Rough figures, taken from calculations and perturbed at random.

The shift of the electron barrier that approximate r2SCAN (VASP, relaxed) assigns to B for Si in plane 3 (site 4, with 4 Si as neighbours) at a contact of amorphous Ti0.50Si0.50 on Si, sample 14 is 0.38 eV.
For Se for Si in plane 2 (site 1, with 3 Ge and 1 Si as neighbours) at a contact of amorphous Ti0.50(Si,Ge)0.50 on Si0.5Ge0.5, wide sample 1, we find the approximate r2SCAN (VASP, relaxed) shift of the electron barrier to be about -0.35 eV.
Next is substitutional P on Si site 1 of plane 3, with 4 Si nearest neighbors, in sample 2 of an amorphous Ti0.33Si0.67 contact to Si, where approximate HSE06 with spin–orbit coupling puts the shift of the electron barrier at about -0.59 eV.
For the shift of the electron barrier for substitutional Sn on Si site 4 of plane 3, with 4 Si nearest neighbors, in sample 14 of an amorphous Ti0.50Si0.50 contact to Si, the approximate HSE06 with spin–orbit coupling value is -0.10 eV.
In approximate HSE06 with spin–orbit coupling, the shift of the electron barrier associated with Ga for Si in plane 4 (site 1, with 2 Ge and 2 Si as neighbours) at a contact of amorphous Ti0.50(Si,Ge)0.50 on Si0.5Ge0.5, sample 1 is 1.02 eV.
Within the approximate r2SCAN (VASP, relaxed) approximation, the shift of the electron barrier for substitutional In on Si site 1 of plane 3, with 4 Si nearest neighbors, in sample 3 of an amorphous Ti0.33Si0.67 contact to Si takes the value 0.47 eV.
As for the B dopant occupying Si site 1 in plane 1 of an amorphous Co0.50Si0.50 contact to Si (3 Co and 2 Si nearest neighbors, sample 1), the shift of the electron barrier with approximate r2SCAN (Ansatz, on VASP's structure) comes out at about -0.05 eV.
Note that the approximate HSE06 with spin–orbit coupling shift of the electron barrier for Sb for Si in the film (site 4, with 5 Ti, 1 Ge and 1 Si as neighbours) at a contact of amorphous Ti0.50(Si,Ge)0.50 on Si0.5Ge0.5, sample 3 is about 0.08 eV.
For a system consisting of substitutional As on Si site 1 of plane 1, with 4 Si nearest neighbors, in sample 2 of an amorphous Ti0.33Si0.67 contact to Si, the approximate r2SCAN (Ansatz, unrelaxed) shift of the electron barrier is about -0.2 eV.
For the shift of the electron barrier for substitutional P on Si site 1 of plane 1, with 4 Si nearest neighbors, in sample 3 of an amorphous Zr0.50Si0.50 contact to Si, the approximate HSE06 with spin–orbit coupling value is about -0.12 eV.
